# Properties predicted by machine learning for real and hypothetical materials

Within ML-r²SCAN+rVV10 shifted to the HSE06 gap, Na2CuCl4 (I-42m, #121) is found to have a Δn(λ → ∞) of 0.091. KAgMoCl6 (P312, #149) was studied in ML-r²SCAN+U+rVV10 shifted to the HSE06 gap, where its Δn(λ → ∞) equals 0.239. Fe3Re2Pb3Br10O5 (P-4m2, #115) was studied in ML-r²SCAN+rVV10 shifted to the HSE06 gap, where its Δn(λ → ∞) equals 0.068. Rb4BaLaVZnS7 (Cmcm, #63) was studied in ML-r²SCAN+rVV10 shifted to the HSE06 gap, where its Δn(λ → ∞) equals 0.105. Na2MnGe2O6 (Pnnm) was studied in ML-r²SCAN+U shifted to the HSE06 gap, where its Δn(λ → ∞) equals 0.028. Within ML-r²SCAN+rVV10 shifted to the HSE06 gap, CsCdLaS3 (C2/c, #15) is found to have a Δn(λ → ∞) of 0.092. Na2LiCe3S6 (P312, #149) was studied in ML-r²SCAN shifted to the HSE06 gap with spin–orbit coupling, where its Δn(λ → ∞) equals 0.096. Na5TaO4F2 (Amm2, #38) was studied in ML-r²SCAN shifted to the HSE06 gap, where its Δn(λ → ∞) equals 0.0157. Within ML-r²SCAN shifted to the HSE06 gap, Rb3HfF7 (Cm) is found to have a Δn(λ → ∞) of 0.0041. Within ML-r²SCAN+rVV10 shifted to the HSE06 gap, C11H18Cl2N4OPdS (P-1, #2) is found to have a Δn(λ → ∞) of 0.218. YScS2Te (P21/m, #11) was studied in ML-r²SCAN shifted to the HSE06 gap, where its Δn(λ → ∞) equals 0.150. Within ML-r²SCAN+rVV10 shifted to the HSE06 gap, KUCl6 (Cc, #9) is found to have a Δn(λ → ∞) of 0.0168. Within ML-r²SCAN shifted to the HSE06 gap, Cs4HBr2F (P2/m, #10) is found to have a Δn(λ → ∞) of 0.0075. TmTa2InP4Se2O24 (P1) was studied in ML-r²SCAN shifted to the HSE06 gap, where its Δn(λ → ∞) equals 0.029. CsNbTeO6 (P4122) was studied in ML-r²SCAN shifted to the HSE06 gap, where its Δn(λ → ∞) equals 0.0250. Within ML-r²SCAN shifted to the HSE06 gap, K4Pb3O8 (R-3m, #166) is found to have a Δn(λ → ∞) of 0.130. Within ML-r²SCAN shifted to the HSE06 gap, NaPuO4 (Cmmm, #65) is found to have a Δn(λ → ∞) of 0.44. Within ML-r²SCAN+U shifted to the HSE06 gap, Nd4Co3FeO12 (P-1, #2) is found to have a Δn(λ → ∞) of 0.045. Within ML-r²SCAN shifted to the HSE06 gap, K3Pb2PaO6 (P-3m1, #164) is found to have a Δn(λ → ∞) of 0.053. Within ML-r²SCAN shifted to the HSE06 gap, Cs2SiH2F4 (C2/m, #12) is found to have a Δn(λ → ∞) of 0.0183. Sr4TiAg3As3O15 (P63mc, #186) was studied in ML-r²SCAN shifted to the HSE06 gap, where its Δn(λ → ∞) equals 0.0152. Within ML-r²SCAN+rVV10 shifted to the HSE06 gap, C6H8BrNO2 (P-1, #2) is found to have a Δn(λ → ∞) of 0.31. Within ML-r²SCAN+rVV10 shifted to the HSE06 gap, C12H8F2Ba2S (C2/c, #15) is found to have a Δn(λ → ∞) of 0.30. Within ML-r²SCAN+rVV10 shifted to the HSE06 gap, C11H10O2 (P21, #4) is found to have a Δn(λ → ∞) of 0.262. CsCa2TcO4 (I-42m, #121) was studied in ML-r²SCAN shifted to the HSE06 gap, where its Δn(λ → ∞) equals 0.072. CsFrBeH4 (R3, #146) was studied in ML-r²SCAN shifted to the HSE06 gap, where its Δn(λ → ∞) equals 0.0066. Within ML-r²SCAN+rVV10 shifted to the HSE06 gap, Cs2NbSBr5 (P21/c, #14) is found to have a Δn(λ → ∞) of 0.093. Within ML-r²SCAN shifted to the HSE06 gap, Cu2HgSiSeS3 (Cm, #8) is found to have a Δn(λ → ∞) of 0.129. Within ML-r²SCAN shifted to the HSE06 gap, AgPaGeO5 (C2/c, #15) is found to have a Δn(λ → ∞) of 0.067. Pm3SmYN5 (P-1, #2) was studied in ML-r²SCAN shifted to the HSE06 gap, where its Δn(λ → ∞) equals 0.0236. BaCaZr2N4 (P4mm, #99) was studied in ML-r²SCAN shifted to the HSE06 gap, where its Δn(λ → ∞) equals 0.052. Within ML-r²SCAN shifted to the HSE06 gap, Sr2HgO2Br2 (C2/m) is found to have a Δn(λ → ∞) of 0.083.